Li3MgMnAl3O8 (P21) | ML-r2SCAN+U (remark: without LO-TO splitting) | highest phonon wavenumber at q = 0 (without LO–TO splitting): 826 cm⁻¹
silver bismuth ruthenium selenide (AgBiRu2Se8) (I-4) | ML-HSE06 | predicted VBM–CBM gap: 0.14 eV
a-Ga15Ge13Sb25Se6Te41 | ML-r2SCAN+D3 (remark: a learned potential made the glass) | energy of formation (E_form): -0.09 eV/atom
Zn2GeN2 (Cm) | ML-r2SCAN | heat of formation: -0.11 eV/atom